Machine-learning estimates, not calculations

crystal & theory & remark & ideal work of separation [J/m2] \\
\hline
film of hexagonal NbN(10-11) on rhombohedral RbDyO$_2$(10-11) & surrogate r²SCAN+rVV10 & this method failed a lab check: work of separation & 1.54 \\
film of B1 HoN(100) on tetragonal Rb$_2$CaH$_4$(001) & surrogate r²SCAN+rVV10 & - & 0.39 \\